Approximate values from a learned model for materials that may not exist (not simulated directly).

With ML-r²SCAN, we obtain for NiSrF4 in I4_1/a, tetragonal an average phonon frequency of 248 cm-1.
With ML-r²SCAN, we obtain for HgIn14Ti8O38 in Cmcm, orthorhombic an average phonon frequency of 348 cm-1.